Values estimated by a neural network:

| Crystal | Space group | Theory | Ionic permittivity |
|---|---|---|---|
| PtFe2Sb4O14 | P21/c | ML-r2SCAN+U and HSE06 | 7.8 |
| Mg3(PO4)2 | P21/c | ML-r2SCAN+U and HSE06 | 3.27 |
| Ag4SiSe4 | I-4 | ML-r2SCAN and r2SCAN+rVV10 | 3.66 |
| GaSr2SbO6 | C2/m | ML-r2SCAN meta-GGA | 13.3 |
| C4H8Cl2ScO2 | C2/c | ML-r2SCAN+rVV10 and HSE06 | 1.45 |
| NaY(CO3)2 | Pmc21 | ML-r2SCAN meta-GGA | 5.1 |
| DyFrTe2 | R-3m | ML-r2SCAN and r2SCAN+rVV10 | 6.2 |
| HgSiMoO6 | P42nm | ML-r2SCAN+U and HSE06 | 20.7 |
| Ba2GeTe2O2 | P21/c | ML-r2SCAN and r2SCAN+rVV10 | 6.3 |
| YCsS2 | Pnnm | ML-r2SCAN and r2SCAN+rVV10 | 6.9 |
| Mo5Fe2GaHf2O16 | P-4 | ML-r2SCAN+U and PBEsol+U | 11.3 |
| FeLi3P2 | Ibam | ML-r2SCAN and HSE06 | 6.4 |
| ZnGa4O7 | C2/c | ML-r2SCAN meta-GGA | 8.3 |
| CrAsO4 | Imma | ML-r2SCAN+U and HSE06 | 3.77 |
| RbSb2PbF13 | Ima2 | ML-r2SCAN and r2SCAN+rVV10 | 6.4 |
| CdYCsTe3 | Cm | ML-r2SCAN and r2SCAN+rVV10 | 5.7 |
| VFeSbO6 | P42nm | ML-r2SCAN+U and HSE06 | 22.0 |
| La4Si4O13 | P21 | ML-r2SCAN meta-GGA | 10.0 |
| VCuOCl4 | Fdd2 | ML-r2SCAN+U and HSE06 | 2.14 |
| VLaO4 | C2/m | ML-r2SCAN meta-GGA | 8.3 |
| MnSbSe2Br | C2/m | ML-r2SCAN+rVV10 and PBEsol+U | 20.0 |
| NiAs2F12 | C2/m | ML-r2SCAN and r2SCAN+rVV10 | 1.97 |
| PrO2H2Br | Pnma | ML-r2SCAN meta-GGA | 6.8 |
| ZnCa9Sr2Sb4O22 | Cmmm | ML-r2SCAN meta-GGA | 14.3 |